Surrogate-model predictions (not first-principles results)

ML-HSE06 predicts that triclinic La6CaO4(PO4)4 (P-1) has a low-frequency dielectric constant of 15.1. ML-r²SCAN+rVV10 and HSE06 gives CrIrSeI4Br (P1) a low-frequency dielectric constant of 7.9. ML-r2SCAN predicts that orthorhombic BaCa(CO3)2 (Pmc21) has a low-frequency dielectric constant of 8.6. ML-r2SCAN gives rhombohedral CdGa2Se2 (R-3m) a low-frequency dielectric constant of 14.0. ML-r²SCAN and r²SCAN+rVV10 gives monoclinic SnN2F2 (Cm) a low-frequency dielectric constant of 8.4. ML-HSEsol gives hexagonal NaBeSb (P63/mmc) a low-frequency dielectric constant of 12.1. ML-r²SCAN and r²SCAN+rVV10 predicts that AcCl3 (P63/m) has a low-frequency dielectric constant of 7.5. ML-r²SCAN+U and HSE06 gives Fe17O18 (P-1) a low-frequency dielectric constant of 17.0. ML-r²SCAN, with HSE06's ε∞ predicts that BaRhTeO6 (P312) has a low-frequency dielectric constant of 10.3. ML-r2SCAN predicts that triclinic Ag2SiSnF8 (P-1) has a low-frequency dielectric constant of 15.5. ML-r²SCANh gives orthorhombic BaLa2O4 (Cmc21) a low-frequency dielectric constant of 25.6. ML-r2SCAN predicts that orthorhombic InGa2AlO6 (Pna21) has a low-frequency dielectric constant of 13.3. ML-r²SCAN and r²SCAN+rVV10 predicts that Ce3AsS6 (C2) has a low-frequency dielectric constant of 18.8. ML-r2SCAN gives rhombohedral Cu5Ga2Al3O10 (R-3m) a low-frequency dielectric constant of 9.4. ML-r²SCAN and r²SCAN+rVV10 gives orthorhombic Sr2SnSeS3 (Ama2) a low-frequency dielectric constant of 10.9. ML-r²SCAN and r²SCAN+rVV10 predicts that monoclinic Ca6TeO5 (C2/m) has a low-frequency dielectric constant of 14.4. ML-r²SCAN and r²SCAN+rVV10 predicts that trigonal Sr3Se2S (P-3m1) has a low-frequency dielectric constant of 10.2. ML-r²SCAN+rVV10 predicts that monoclinic SrAgSbS3 (P21/m) has a low-frequency dielectric constant of 58.0. ML-r2SCAN predicts that spinel HgAl2S4 has a low-frequency dielectric constant of 13.7. ML-r²SCAN+U and HSE06 predicts that orthorhombic Mg2PdO4 (Cmmm) has a low-frequency dielectric constant of 8.9. ML-r²SCAN+U, with HSE06's ε∞ gives orthorhombic Na2BeO2 (Pmm2) a low-frequency dielectric constant of 6.32. ML-r2SCAN gives tetragonal Mg7SiSe8S (I4mm) a low-frequency dielectric constant of 13.7. ML-r2SCAN predicts that trigonal Zr2SnO6 (P-31m) has a low-frequency dielectric constant of 26.4. ML-r²SCAN+U predicts that triclinic Ca4Ti4O11 (P1) has a low-frequency dielectric constant of 45.1.